Read every value below as a machine-learned estimate of what the stated method would give, not as a calculation or measurement. Some random noise has been added.

Checked the ML-HSE06 hybrid DFT interstitial trapping energy (energy before capture minus energy after, neutral charge states throughout) for N at an interstitial site trapped by a dopant-vacancy complex of composition Ga2V in elemental silicon-I and got 4.4 eV.
In ML-HSE06 hybrid DFT, the pairing energy for neutral defects (energy cost of separating the pair) associated with a S_i-As_Ge pair in germanium (Ge) is about 0.5 eV.
At the ML-HSE06 hybrid DFT level, the E_bind (neutral pair from neutral constituents, energy cost of separating the pair) for Ag on Si's site next to Pt on Ge's site in zinc-blende SiGe (F-43m, an ordered alloy) is 0.42 eV.
Applied to the complex formed by a Re substitutional and a N interstitial in Si-I, ML-HSE06 hybrid DFT gives the binding energy (positive if they attract) (between neutral defects) as about 2.21 eV.
ML-HSE06 hybrid DFT pair binding energy (isolated defects minus complex) for neutral pair from neutral constituents for interstitial F next to interstitial Ru in diamond cubic Si (Fd-3m): 0.3 eV.
We consider a vacancy with two Al on neighbouring lattice sites in Ge after capturing the Cr_i defect, for which the ML-HSE06 hybrid DFT interstitial detachment energy (cost of moving the added interstitial far from the cluster, all species neutral) is 2.1 eV.
At the ML-HSE06 hybrid DFT level, the binding energy (positive if they attract) (between neutral defects) for Mn on Ge's site next to Sc on Ge's site in zinc-blende SiGe (F-43m, an ordered alloy) is 1.0 eV.
For the association energy (energy released on pairing) for neutral pair from neutral constituents of a substitutional phosphorus dopant neighboring a sodium interstitial (P_Ge–Na_i) in Ge, ML-HSE06 hybrid DFT yields about 0.4 eV.
Using ML-HSE06 hybrid DFT, we find that the total binding energy (fully separated minus clustered, neutral charge states throughout) for the vacancy-dopant cluster BiNV in diamond-cubic germanium is 3.20 eV.
For a system consisting of the complex formed by substitutional P on the Ge site and a Li interstitial (P_Ge–Li_i) in zinc-blende SiGe (#216, chemically ordered alloy), the ML-HSE06 hybrid DFT pair binding energy (neutral pair from neutral constituents, energy released on pairing) is 0.3 eV.
When one O atom in an interstitial position bound to a complex of one vacancy and one Si on adjoining lattice sites in Ge (remark: all defects neutral) is treated with ML-HSE06 hybrid DFT, the incremental interstitial binding energy is 2.6 eV.
For a Nb_i-Ti_Ge pair in diamond-cubic Ge, the association energy for neutral defects (positive if bound) at the ML-HSE06 hybrid DFT level of theory is 2.07 eV.
Note that the ML-HSE06 hybrid DFT Eb (neutral pair from neutral constituents, positive means attraction) for Zr on Si's site next to Zr on Si's site in diamond cubic Si (Fd-3m) is 2.1 eV.
The ML-HSE06 hybrid DFT number for the binding energy of the complex (> 0 is attractive) for neutral pair from neutral constituents of Na on Ge's site next to interstitial Li in zinc-blende SiGe (F-43m, an ordered alloy) is 1.99 eV.
Here the binding energy (positive if they attract) (between neutral defects) for a substitutional Ca dopant adjacent to a Ni interstitial defect in Si is given by ML-HSE06 hybrid DFT as about 1.70 eV.
Evaluating the binding energy of the complex for neutral pair from neutral constituents (positive if bound) for a complex of a substitutional iron impurity and a substitutional titanium impurity (Fe_Si–Ti_Si) in Si-I with ML-HSE06 hybrid DFT gives 1.6 eV.
